These calculated values have been blurred a little, so none is exact.

With the approximate hybrid DFT (HSE06) functional, the (+1/0) CTL above the VBM for a complex of nitrogen in an interstitial position and a carbon-on-silicon antisite defect in 4H-SiC (remark: C_Si–N_i(+1) can rearrange into a lower defect; the host may rearrange around C_Si–N_i(+1); C_Si–N_i(0) can rearrange into a lower defect; C_Si–N_i can rearrange into a lower defect) works out to about 1.61 eV.
The approximate r2SCAN+rVV10 with HSE06 band edges prediction for the n-type SBH of CuAu(101) on a bismite-structured Bi₂O₃(010) substrate is 1.26 eV.
The value we adopt for the approximate hybrid DFT (HSE06) migration barrier in the (1 1 0) plane of F migration by the interstitial mechanism in SrTiO3 (I4/mcm, tetragonal, charge -1) is 0.9 eV.
Result for a complex of substitutional zirconium on the aluminum site and substitutional chlorine on the oxygen site in corundum (Al₂O₃) (remark: Cl_O–Zr_Al(-1) has rearranged away from the named sites; the host may rearrange around Cl_O–Zr_Al(-1)), approximate hybrid DFT (HSE06) level, (0/−1) CTL above the VBM: about 7.73 eV.
Going by approximate DFT (r2SCAN), the highest saddle-point energy for solute jumps for vacancy-mediated niobium diffusion on the copper sublattice in Cu should be 0.10 eV.
For a complex of substitutional titanium on the molybdenum site and substitutional nitrogen on the sulfur site in molybdenite (MoS₂) (P6₃/mmc), the pair binding energy (> 0 is attractive) for neutral defects at the approximate hybrid DFT (HSE06) level of theory is about 0.07 eV.
